formula	space group	system	functional	remark	result
Na3OCl (100)/Cu2HgSiTe4 (001) interface	-	-	ML-r2SCAN+rVV10	this method failed a lab check	work of separation per unit area 0.89 J m-2
Li3GdHo2O6	P1, No. 1	-	ML-r2SCAN	-	modulus of rigidity 52 GPa
ScPt4ZnGa2	P4/mmm	(100) surface	an ML model of the study of adsorption in HSE06 (starting from r2SCAN's structures)	-	HSE06 adsorption energy of H -0.54 eV
Ba4Si2Sn2Se11	P21/m	-	ML-r2SCAN+rVV10	-	electron effective mass 0.99 mₑ
HfTiGe4O12	C2/c, No. 15	(110) surface, from the bulk band edges	ML-HSE06	-	VBM depth below vacuum 9.12 eV
zinc silicon arsenide	I-42d, No. 122	vanadium dopant on a Si site	ML-HSE06	further charges may be stable	(0/-) defect level above the top of the valence band 0.39 eV
amorphous Hf90Ni10 oxide	-	-	ML-r2SCAN+rVV10	a learned potential made the glass	volumetric mass density 9.37 g/cm³
Y0.46In0.28Si0.26Ox glass	-	-	ML-r2SCAN+rVV10	a learned potential made the glass	E 100 GPa